{"formula": "Li3PaSe4", "sg": "P2/c, monoclinic", "case": "point defect V_Se^0, under selenium-rich conditions", "xc": "ML-r2SCAN+rVV10", "ΔEf [eV]": 3.27}
{"formula": "Y5SbSe5", "sg": "C2/m, monoclinic", "case": "point defect V_Se^0, under selenium-rich conditions", "xc": "ML-r2SCAN+rVV10", "ΔEf [eV]": 4.69}